## V3Si on AlP(110)
ML-r²SCAN results
γ_int: 0.96 J/m²

## interface between Pd3Sn and diamond(110)
ML-r²SCAN results
γ_int: 4.76 J/m²

## interface between ScCo and diamond(110)
ML-r²SCAN results
γ_int: 3.18 J/m²

## YNi5 on CdTe(001)
ML-r²SCAN results
γ_int: 0.28 J/m²

## interface between ZrRu and Si(001), with Zn segregation
ML-r²SCAN results
γ_int: 0.65 J/m²

## Cu on Ge(110)
ML-r²SCAN results
γ_int: 1.00 J/m²

## interface between ScNi2 and BAs(110)
ML-r²SCAN results
γ_int: 0.46 J/m²

## NiSi on InGaAs2(001)
ML-r²SCAN results
γ_int: 1.31 J/m²

## HfSi on Ga2AsP(001)
ML-r²SCAN results
γ_int: 0.82 J/m²

## interface between NbPt2 and Si(001), with Mo segregation
ML-r²SCAN results
γ_int: 0.24 J/m²

## interface between Ca5Ge3 and Si(111), with Se segregation
ML-r²SCAN results
γ_int: -0.44 J/m²

## interface between Mg2Y and ZnO(000-1)
ML-r²SCAN results
γ_int: -6.97 J/m²